YAl0.5Sc0.5O3/Na0.5Ag0.5SbO3 on PbTiO3(001) was studied in an ML model of a dielectric-dependent hybrid+SOC (remark: this method failed a lab check), where its valence band offset of YAl0.5Sc0.5O3 with respect to Na0.5Ag0.5SbO3 equals -0.70 eV. Mg2Zn3SeS4 (I-4m2) was studied in ML-DFT-HSE06, where its formation energy from the elements equals -1.19 eV atom⁻¹. Ag4Ga7LuNa4O16 (Cm) was studied in ML-DFT-r2SCAN, where its ion-clamped dielectric constant (r²SCAN) equals 4.08. thallium hexafluorogermanate (Fmmm) was studied in ML-DFT-HSE06, where its estimated energy band gap equals 5.35 eV. AsY2Zr (Immm) was studied in ML-DFT-r2SCAN, where its bulk modulus K equals 71 GPa. monolayer TiS3 on TaC(100) was studied in ML-r2SCAN+rVV10, where its unrelaxed work of separation W_sep equals 0.99 J/m2. the interface between Bi(0001) and Hf-terminated HfB2(0001) (aluminium diboride structure) was studied in ML-r2SCAN+rVV10 (remark: this method failed a lab check), where its ideal work of separation (W_sep) equals 1.73 J/m2. the a-Ta2Zr2O9/GaAs insulator-semiconductor interface was studied in ML-r2SCAN with hybrid band edges (remark: a learned potential made the glass; this method failed a lab check), where its conduction band offset of Ta2Zr2O9 with respect to GaAs equals 1.35 eV. Within ML-DFT-r2SCAN, SrUO4 (R-3m) (remark: without LO-TO splitting) is found to have a highest phonon wavenumber at q = 0 (without LO–TO splitting) of 676 cm-1. The (110) surface of Ca2HgP2 (Cmc21) was studied in an ML model of the study of adsorption in HSE06 (starting from r2SCAN's structures), where its sulfur adsorption energy calculated with the HSE06 hybrid functional equals -1.00 eV. Within ML-DFT-r2SCAN, ZnBe2Se3 (Fdd2) is found to have an average LTC at 300 K excluding isotope scattering, from r2SCAN Boltzmann transport calculations of 18.2 W m-1 K-1. the interface between Pd(111) and SrO(001) (rock salt structure) was studied in ML-r2SCAN+rVV10 with HSE06 band edges, where its electron injection barrier equals 2.85 eV. Within ML-r2SCAN+rVV10, Mn3PSe8 (R-3m) (remark: without LO-TO splitting) is found to have a highest phonon wavenumber at q = 0 (without LO–TO splitting) of 337 cm-1. La6PbS8 (Fm-3m) was studied in ML-DFT-HSE06, where its estimated energy band gap equals 0.00 eV. Within an ML model of a dielectric-dependent hybrid+SOC, the CaSn0.5Zr0.5O3/SrTiO3 heterojunction, (001) orientation, at the in-plane lattice constant of KTaO3 (remark: this method failed a lab check) is found to have a valence band offset of CaZr0.5Sn0.5O3 with respect to SrTiO3 of -1.00 eV. A dilute Ru solute in W (Pm-3n) was studied in ML-DFT-r2SCAN, where its solution enthalpy referenced to the pure solute element equals 0.11 eV.